Surrogate-model predictions

With estimated r²SCAN+rVV10, we obtain for R-3c Ti2O3 (0001) deposited on Pm-3m HoHg (111) a work of separation of 2.99 J/m².
With estimated r²SCAN+rVV10, we obtain for Fm-3m HfC(100) on R-3 Y6WO12(11-20) (remark: this method failed a lab check: work of separation) a work of separation of 1.04 J/m².
Calculations on P-3m1 PtSe2(0001) on R-3m As(0001) with estimated r²SCAN+rVV10 yield a work of separation of 0.46 J/m².
With estimated r²SCAN+rVV10, we obtain for Sr(001) on Ti5Si3(10−10) (Mn5Si3 structure) (remark: this method has passed no lab check, and failed one on pairs that react) a work of separation of 1.74 J/m².
With estimated r²SCAN+rVV10, we obtain for R-3m Sb (0001) deposited on Fd-3m C (111) (remark: this method failed a lab check: work of separation) a work of separation of 2.17 J/m².
With estimated r²SCAN+rVV10, we obtain for Pm-3m TiRu(110) on R-3c AlF3(10-14) (remark: this method failed a lab check: work of separation) a work of separation of 1.08 J/m².
With estimated r²SCAN+rVV10, we obtain for P42/nmc HfO2(001) on R-3m NaErS2(10-14) a work of separation of 0.71 J/m².
Calculations on Fm-3m NbN (100) deposited on Pm-3m Sc3InN (100) with estimated r²SCAN+rVV10 yield a work of separation of 3.98 J/m².
With estimated r²SCAN+rVV10, we obtain for Fm-3m DyH2(110) on I4/mcm Nb5Ge3(110) a work of separation of 2.33 J/m².
Calculations on P2_1/c NdSe2 (100) deposited on P-4m2 AlInP2 (112) [zincblende (110)] with estimated r²SCAN+rVV10 yield a work of separation of 0.61 J/m².
With estimated r²SCAN+rVV10, we obtain for Fm-3m Cs2PtCl6 (110) deposited on R3m InSe (0001) a work of separation of 0.16 J/m².
Calculations on Fm-3m Pt(110) on R-3m NaTmS2(10-14) with estimated r²SCAN+rVV10 (remark: this method failed a lab check: work of separation) yield a work of separation of 2.15 J/m².
Calculations on Pm-3m ThRh3 (100) deposited on Imm2 Cu2GeTe3 (010) with estimated r²SCAN+rVV10 yield a work of separation of 2.83 J/m².
Calculations on P6_3/mcm Sc5Si3 (0001) deposited on I4/mmm Bi2O2Te (101) with estimated r²SCAN+rVV10 (remark: this method failed a lab check: work of separation) yield a work of separation of 2.78 J/m².
With estimated r²SCAN+rVV10, we obtain for I4/mmm Y2BiO2(101) on I222 Ag2BaSnSe4(001) (remark: this method failed a lab check: work of separation) a work of separation of 1.09 J/m².
Calculations on P6_3/mmc PdTe (10-10) deposited on Pm-3m TmAu (100) with estimated r²SCAN+rVV10 yield a work of separation of 2.73 J/m².
Calculations on P6/mmm YCu5 (11-21) deposited on Pm-3m LaZn (111) with estimated r²SCAN+rVV10 yield a work of separation of 2.53 J/m².
With estimated r²SCAN+rVV10, we obtain for Cc Cu2SiS3 (010) deposited on P-4m2 InGaAs2 (100) [zincblende (110)] a work of separation of 0.48 J/m².
Calculations on P-6m2 WC(10-10) on Fm-3m NaCl(110) with estimated r²SCAN+rVV10 (remark: this method failed a lab check: work of separation) yield a work of separation of 0.35 J/m².
Calculations on P-62m TaN(11-20) on Pnma MgB4(101) with estimated r²SCAN+rVV10 (remark: this method failed a lab check: work of separation) yield a work of separation of 2.29 J/m².
With estimated r²SCAN+rVV10, we obtain for C2/m CoGe(100) on Fm-3m MnSe(100) (remark: this method failed a lab check: work of separation) a work of separation of 1.28 J/m².
With estimated r²SCAN+rVV10, we obtain for Pm-3m Cu3Au(110) on I4/m Ti5Te4(100) a work of separation of 1.06 J/m².
With estimated r²SCAN+rVV10, we obtain for Pm-3m LaSn3 (111) deposited on P4/nmm HfSiS (001) a work of separation of 0.61 J/m².
Calculations on P4/mcc TaTe4 (100) deposited on P4_2/mnm TiO2 (110) with estimated r²SCAN+rVV10 (remark: this method failed a lab check: work of separation) yield a work of separation of 0.37 J/m².